Machine-learning estimates, not calculations

monoclinic HfO2 (space group P21/c), Sr_Hf substitutional defect in the first coordination shell of Ba on the Hf sublattice; surrogate HSE06; binding energy (positive if they attract) (Fermi level at mid-gap): -0.38 eV
monoclinic ZrO2, Al_Zr-Zn_Zr complex; ML-HSE06; defect-pair binding energy for Al_Zr(-1) + Zn_Zr(0) → Al_Zr–Zn_Zr(-1): 1.15 eV
diamond cubic Si (space group Fd-3m), nearest-neighbor pair of a Mn interstitial and Te substituting for Si; ML-estimated HSE06 (remark: shallow levels aren't counted); +2/+1 level, VBM-referenced: 0.3 eV
4H-SiC (space group P63mc), nearest-neighbor pair of an extra, interstitial F atom and an extra, interstitial Cu atom; estimated HSE06; binding energy of the complex formed via Cu_i(+1) + F_i(-1) → Cu_i–F_i(0): 0.92 eV